At the ML-r2SCAN level, the MgSi–Al$_2$O$_3$ interface (remark: a learned potential made the glass) shows a work of separation with slabs frozen at the interface geometry of 1.98 J m-2.

At the ML-r2SCAN level, the largely disordered Tl–Al$_2$O$_3$ interface (remark: a learned potential made the glass) shows a work of separation with slabs frozen at the interface geometry of 0.32 J m-2.

At the ML-r2SCAN level, the AlIn–HfO$_2$ interface (remark: a learned potential made the glass) shows a work of separation with slabs frozen at the interface geometry of 1.37 J m-2.

At the ML-r2SCAN level, the Ru$_3$W–HfO$_2$ interface, with 4.5 interfacial O atoms per nm² (remark: a learned potential made the glass) shows a work of separation with slabs frozen at the interface geometry of 2.51 J m-2.

According to ML-r2SCAN, the Cd$_3$Nb–SiO$_2$ interface (remark: a learned potential made the glass) has a work of separation with slabs frozen at the interface geometry of 0.16 J m-2.

According to ML-r2SCAN, the crystalline W$_3$Lu–HfO$_2$ interface (remark: a learned potential made the glass) has a work of separation with slabs frozen at the interface geometry of 3.79 J m-2.

According to ML-r2SCAN, the crystalline Rh$_3$Nb–Al$_2$O$_3$ interface (remark: a learned potential made the glass) has a work of separation with slabs frozen at the interface geometry of 2.37 J m-2.

According to ML-r2SCAN, the crystalline RuRe–HfSiO$_4$ interface (remark: a learned potential made the glass) has a work of separation with slabs frozen at the interface geometry of 1.10 J m-2.